Approximate values: calculated results with some random noise added.

Approximate r2SCAN+rVV10 with HSE06 band edges | P-4m2 AlGaAs2(001) [zincblende (100)] on Pmc21 InGaN2(100) [wurtzite (11-20)] | conduction offset (film less substrate) | 0.7 eV
Next is Cu3TaTe4(100) [P-43m]/ZnSe(110) [F-43m], where approximate r2SCAN+rVV10 with HSE06 band edges puts the conduction offset (film less substrate) at 1.1 eV.
For the conduction offset (film less substrate) of V2Se9(110) [C2/c]/Rb2HgO2(001) [I4/mmm], approximate r2SCAN+rVV10 with HSE06 band edges yields about -1.16 eV.
Approximate r2SCAN+rVV10 with HSE06 band edges conduction offset (film less substrate) for GeTe(100) [Fm-3m]/AgCl(100) [Fm-3m]: about -1.10 eV.
Our approximate r2SCAN+rVV10 with HSE06 band edges estimate of the conduction offset (film less substrate) for RuAs2(101) [Pnnm]/PrSF(001) [P4/nmm] (remark: 4f levels left out) is 0.8 eV.
The approximate r2SCAN+rVV10 with HSE06 band edges data give the conduction offset (film less substrate) for TlSbTe2(0001) [R-3m]/ZrMo2O8(20-1) [C2/c] as 0.40 eV.
Using approximate r2SCAN+rVV10 with HSE06 band edges, we find that the conduction offset (film less substrate) for Fd-3m Si(100) on P63/mmc SrAgP(10-10) is -0.27 eV.
Here the conduction offset (film less substrate) for GaN(11-20) [P63mc]/CoAl2O4(111) [Fd-3m] is given by approximate r2SCAN+rVV10 with HSE06 band edges as -2.27 eV.
Evaluating the conduction offset (film less substrate) for GaS(0001) [P63/mmc]/La2O2Te(101) [I4/mmm] with approximate r2SCAN+rVV10 with HSE06 band edges gives about -1.73 eV.
Using approximate r2SCAN+rVV10 with HSE06 band edges, we find that the conduction offset (film less substrate) for TiO2(112) [I41/amd]/Ta3I7(001) [Cmce] is about -0.9 eV.
